Estimates only: a machine-learned model predicted what each named method would give, and no value below is a calculation or measurement. Some random noise has been added.

We report the ML-estimated HSE06 pair dissociation energy (energy needed to split the neutral pair into isolated neutral defects) for the 1NN complex of Sb on a host lattice site with interstitial Li in silicon as 0.1 eV.
We report the ML-estimated r2SCAN+rVV10 interfacial work of separation (both surfaces relaxed, impurity retained by the one that binds it more strongly) for the Ru(0001)/OsO2(110) (rutile structure) interface after the addition of 0.80 ML of H (remark: this method has passed no lab check, and failed one on pairs that react) as 1.5 J/m2.
ML-estimated r2SCAN puts the interfacial segregation energy for Al at a site normally held by Si at the plane of contact between Ca2N and Si(111) (remark: an idealized interface) at -0.8 eV.
The ML-estimated r2SCAN value of the relaxed work of separation (cost per unit area of detaching the film, with the impurity on the more favourable face) for the Cu(001)/HfO2(-111) (baddeleyite structure) boundary decorated with a sheet density of 1.0e15 B atoms per cm² (remark: not checked against measurements) is 0.9 J/m².
What does ML-estimated r2SCAN give for the interfacial segregation energy (energy at the preferred interface site, taking the semiconductor interior as zero) of amorphous Zr0.9Al0.1O1.95 on Si(001) with S substituting for Si at the interface (remark: an idealized interface; a learned potential made the glass)? about -1.30 eV.
Based on ML-estimated r2SCAN, the interfacial segregation energy (energy at the preferred interface site, taking the semiconductor interior as zero) for B substituting for Ge placed at the La-on-Ge(111) interface (remark: an idealized interface) is estimated at -0.6 eV.
System: a film of Zn(0001) on β-gallia-type Ga2O3(100) with Ti at 0.50 monolayer coverage at the interface (remark: this method failed a lab check: a work of adhesion's change between two substrates); functional: ML-estimated r2SCAN+rVV10; relaxed work of separation (cost per unit area of detaching the film, with the impurity on the more favourable face): 1.9 J/m2.
The ML-estimated HSE06 number for the binding energy (energy released when two neutral defects form a neutral pair) of substitutional Zr on the Ge site as a nearest neighbour of Re occupying one Ge site in SiGe is 1.2 eV.
In this work, the neutral-pair binding energy for the Ag_Si substitutional defect and Pt substituting for Si in adjacent positions in the SiGe lattice at the ML-estimated HSE06 level is 0.5 eV.
The complex binding energy (sum of the two neutral formation energies minus that of the neutral pair) for the nearest-neighbour configuration of an extra vanadium atom between lattice sites and a single Ru atom replacing Si in Si (Fd-3m), according to ML-estimated HSE06, is 1.9 eV.
The short answer is that the ML-estimated r2SCAN relaxed separation work (lower of the values for leaving the impurity on the film or on the substrate) for the Mg(0001)/B-ended VB2(0001) (aluminium diboride structure) interface after the addition of 4.0e14 H atoms per square centimetre (remark: not checked against measurements) is 2.3 J/m².
Method: ML-estimated r2SCAN; property: interfacial segregation energy; structure: one B atom in an interstitial position at the interface between Fe3Si and Si(111) (remark: an idealized interface); value: about -3.2 eV.
